These calculated values have been blurred a little, so none is exact

* polar orthorhombic HfO<sub>2</sub>, Zr<sub>i</sub> diffusion, +2 charge state, unpaired electrons: 2: approximate DFT (r2SCAN) (remark: The search reached its limit of time before it had tried every likely hop, so a lower path is likelier than usual; r2SCAN's barrier changed by +0.51 eV from the smaller supercell to the larger, so it may not be converged in the cell's size; If the spin changes on the way, to 0 unpaired electrons, the barrier in r2SCAN could be as low as 2.00 eV; If the spin changes on the way, to 0 unpaired electrons, the barrier in HSE06 could be as low as 2.05 eV) migration barrier within the (0 1 0) plane 3.02 eV
* GaN, substitutional B on the Ga site: approximate hybrid DFT (HSE06) (1+/0) charge transition level below the CBM 3.36 eV